At the ML-r²SCAN level, Zn3SnSe2F6 (space group P-3m1) shows a hole mass of 3.5 m_e.
According to ML-r2SCAN+rVV10 with HSE06 band edges, 1L zirconium nitride chloride in contact with tin(101) (remark: this method failed a lab check) has an electron barrier of 0.18 eV.
According to ML-r2SCAN+rVV10, orthorhombic Cs2CdGeCo2Sb2 (space group #42) (remark: without LO-TO splitting) has a highest zone-center phonon of 272 cm⁻¹.
According to ML-r²SCAN, Ag2TaSbO6 (space group R-3) has a mean linear thermal expansion at 300 K of 6.8 ppm/K.
At the ML-r²SCAN level, Pd5AuAl4 (space group P4/mmm) shows a plasma frequency of 6.81 eV.
According to ML-r²SCAN, Ru2Si on AlP(001) has an interface energy of 0.96 J/m².
At the ML-r²SCAN level, the osmium–iridium anti-site defect pair in orthorhombic Os4Ir2Mn5 (space group #55) (charge: 0) shows an energy to exchange two nearby atoms of -0.05 eV.
At the ML-DD-RSH-CAM level, N incorporated on the S sublattice in rhombohedral V4Zn3Cu6S12 (space group #146) (remark: further charges may be stable) shows a transition level above valence band (0/-1) of 0.64 eV.
At the ML-r2SCAN+rVV10 level, P-3m1 Ba5Nb4O15(0001) on P-3m1 SrMg2N2(0001) (remark: this method failed a lab check) shows a work of separation of 0.84 J/m².
At the ML-r2SCAN+rVV10 level, InAlS3 (space group Cmc21) (at 300 K) shows an isotopically pure lattice thermal conductivity of 5.3 W/(m K).
According to ML-r²SCAN, an orthorhombic CdLi2H4(1 0 0) slab (space group #65) has an ionization energy of 5.68 eV.
At the ML-r²SCAN level, triclinic NdRbS2O8 (space group #1) shows a hole mass of 13.2 m_e.